{"compound": "P63/mmc Ti(10-11) on I4/mcm BaTe2(100)", "method": "ML-r2SCAN+rVV10 with HSE06 band edges", "remark": "this method failed a lab check", "Schottky barrier to the conduction band [eV]": 0.67}